ML estimates for possibly hypothetical materials (not first-principles results)

Crystal	Space group	System	Functional	Remark	Result
Ru$_{2}$B$_{3}$ on top of H-terminated diamond(111)	-	-	ML-r2SCAN with HSE06 band edges	this method failed a lab check	n-type Schottky barrier height 4.65 eV
BaVOF4	Pca21	at 300 K	ML-r2SCAN+U	-	phonon thermal conductivity of the isotopically pure crystal 1.08 W/(m·K)
I4/mmm TiAl3(001) on P-4m2 AlGaAs2(112) [zincblende (110)]	-	-	ML-r2SCAN+rVV10 with HSE06 band edges	this method failed a lab check	n-type Schottky barrier height 0.82 eV
AgYSe$_{2}$	P3m1, trigonal	-	ML-r2SCAN and r2SCAN+rVV10	-	ion-clamped dielectric constant 7.17
FeZnRh	P4/nmm, tetragonal	-	ML-r²SCAN	-	enthalpy of formation -0.25 eV/atom
Au$_{3}$Si$_{2}$Ge$_{3}$C$_{6}$	I$\bar{4}$3m, cubic	C-site S	ML-HSE	further charges may be stable	(0/1−) defect level above the top of the valence band 0.90 eV
BiOCl monolayer on a CoSi$_{2}$(111) electrode	-	-	ML-r2SCAN+rVV10	-	unrelaxed W$_{sep}$ 0.26 J/m²
melt-quenched amorphous Se$_{42}$S$_{30}$As$_{21}$Ga$_{7}$	-	-	ML-r2SCAN+D3	a learned potential made the glass	energy of formation -0.09 eV/atom
melt-quenched amorphous S$_{54}$Se$_{36}$Sb$_{10}$	-	-	ML-r2SCAN+rVV10	a learned potential made the glass	dens. 3.32 g/cc
Cu$_{2}$AsSe$_{4}$	P$\bar{4}$2m, tetragonal	-	ML-r2SCAN+rVV10	-	predicted band-gap energy 0.00 eV
Bi$_{2}$Ga$_{10}$ZnP$_{2}$Se$_{13}$	Cm, monoclinic	-	ML-r²SCAN	-	electronic contribution to the dielectric constant from r2SCAN 7.89
orthorhombic Sn$_{2}$S$_{3}$(101)/orthorhombic LaGaO$_{3}$(001)	-	-	ML-r2SCAN+rVV10 with HSE06 band edges	-	valence band offset of Sn$_{2}$S$_{3}$ with respect to LaGaO$_{3}$ 2.52 eV
Ta$_{2}$SnO$_{6}$	C2/c, monoclinic	O vacancy migration, ion charge: -2, path: the easiest	ML-HSE06 on a learned potential's paths	-	E$_{mig}$ 1.07 eV
zinc oxalate	P2$_{1}$/c, monoclinic	O-site Cl	ML-DD-RSH-CAM	further charges may be stable	(1+/0) defect level above the top of the valence band 4.77 eV
Sn$_{3}$Al$_{6}$Be$_{2}$B$_{2}$O$_{20}$	P$\bar{1}$, triclinic	-	ML-HSE	-	enthalpy of formation -2.57 eV/atom
NbTa$_{2}$C$_{2}$(20$\bar{1}$) surface	C2/m, monoclinic	-	ML-r²SCAN	-	vacuum work function 3.87 eV
Nb$_{2}$FeMg$_{3}$O$_{9}$	P2$_{1}$/c, monoclinic	-	ML-r2SCAN+U	without LO-TO splitting	ω$_{max}$(Γ) 805 cm^-1
V$_{2}$Ba$_{3}$Se$_{3}$SO$_{3}$	P6$_{3}$, hexagonal	-	ML-r2SCAN+rVV10	-	predicted band-gap energy 0.35 eV
Ni$_{4}$Sr$_{3}$	Immm, orthorhombic	-	ML-r²SCAN	-	predicted band-gap energy 0.00 eV
cubic Au(111) with a monoclinic NbSb$_{2}$(20$\bar{1}$) overlayer	-	-	ML-r2SCAN+rVV10	this method failed a lab check	work of separation per unit area 1.67 J/m²
C$_{28}$H$_{24}$FeN$_{18}$	P$\bar{1}$, triclinic	-	ML-r2SCAN+rVV10	-	G-modulus 6.3 GPa
AlAs/ZnS$_{0.5}$Se$_{0.4375}$Te$_{0.0625}$ heterojunction grown on GaAs(001)	-	-	ML-HSE06 with spin–orbit coupling	this method failed a lab check	valence band offset of AlAs with respect to ZnS$_{0.5}$Se$_{0.4375}$Te$_{0.0625}$ 0.47 eV
Cu2ZnSiSe3La	Cm	-	ML-r²SCAN	without LO-TO splitting	ω$_{max}$(Γ) 409 cm^-1
h-BN monolayer on a Ru(10$\bar{1}$1) electrode	-	-	ML-r2SCAN+rVV10 with HSE06 band edges	this method failed a lab check	n-type Schottky barrier height 2.41 eV
WIn$_{3}$O$_{6}$	Ia$\bar{3}$d, cubic	-	ML-r²SCAN	-	predicted band-gap energy 0.00 eV
Rb4Sn4PbBr14	R3m	Sn vacancy	ML-r2SCAN+rVV10 with HSE06 band edges	further charges may be stable	(1+/0) defect level above the top of the valence band 0.01 eV
bilayer Te$_{2}$PdS$_{6}$	-	-	ML-r2SCAN+rVV10	this method failed a lab check	separation energy per unit area 0.310 J/m²
Gd6MoO12	R-3	-	ML-r2SCAN, with HSE06's ε∞	-	ε(0) 29.0
Cu2MgPbS4	I-42m	Yb on Pb's site	ML-HSE	further charges may be stable	(0/1−) defect level above the top of the valence band 0.56 eV
monolayer SnSe2 on Al(111)	-	-	ML-r2SCAN+rVV10	-	unrelaxed W$_{sep}$ 4.88 J/m²
amorphous Al91Si9 oxynitride with 18% N	-	-	ML-r2SCAN+rVV10	a learned potential made the glass	formation energy E$_{f}$ -2.82 eV/atom
amorphous SiO2/HfO2 with an oxide layer of 75% Yb and 25% Sr	-	-	ML-r²SCAN	a learned potential made the glass; this method failed a lab check; the HfO2 is largely crystalline	change in threshold voltage -0.528 V